ML estimates for real and hypothetical materials

## Be2Te3O8 (Fmm2, no. 42)
ML-r2SCAN+U, with HSE06's ε∞ results
static permittivity: 12.1

## YPdGe2Si (I4mm)
ML-r2SCAN results
plasma frequency: 4.76 eV

## Si(100) contacted by OsO2
ML-r2SCAN with HSE06 band edges results
remark: this method failed a lab check
electron barrier: 0.49 eV

## Gd2SrO4 (Pnma, no. 62)
ML-r2SCAN and HSE06 results
static permittivity: 22.2

## FeCuBi2O6 (R3, no. 146)
ML-HSE06 results
estimated band gap: 1.29 eV

## (10-14)-oriented PtAl14Zn surface (R3m, no. 160)
ML-r2SCAN results
adsorption energy of H by r2SCAN: -0.15 eV

## largely disordered Hf3Si deposited on a-HfSiO4
ML-r2SCAN results
remark: a learned potential made the glass; this method failed a lab check
effective work function: 3.88 eV

## GaSI (Pca21, no. 29), F incorporated on the S sublattice
an ML model of the study of a defect (r2SCAN+rVV10, against HSE06's band edges) results
remark: further charges may be stable
defect's formation energy in mid-gap, under the growth that favours it: 1.33 eV

## 65Ta2O5–25Ga2O3–10B2O3 glass (mol%)
ML-r2SCAN with HSE06's shift results
remark: a learned potential made the glass; this method failed a lab check
estimated Tauc gap: 4.82 eV

## In3MoO6 (R3)
ML-PBEsol+U results
remark: without LO-TO splitting
top optical phonon: 617 cm-1

## WRbN2 (Fd-3m, no. 227)
ML-r2SCAN results
energy of formation: -0.56 eV/atom

## ML BiOCl/TiS2
ML-r2SCAN+rVV10 results
unrelaxed work of separation: 0.22 J/m²